Q: What does ML-r2SCAN+rVV10 give for BAs (110)/SrCaSi (100) (remark: this method failed a lab check)?
A: The work of interfacial separation is 0.87 J m⁻².

Q: What does ML-r2SCAN+rVV10 give for RuAl2 (001)/Ru7B3 (0001) (remark: this method failed a lab check)?
A: The work of interfacial separation is 4.63 J m⁻².

Task: estimate the ML-r2SCAN+rVV10 result for NdSb (100)/ZnO (11-20) (remark: this method failed a lab check).
Answer: work of interfacial separation 1.17 J m⁻²

Q: What does ML-r2SCAN+rVV10 give for SiGe (110)/BaCu2S2 (100) (remark: this method failed a lab check)?
A: The work of interfacial separation is 1.66 J m⁻².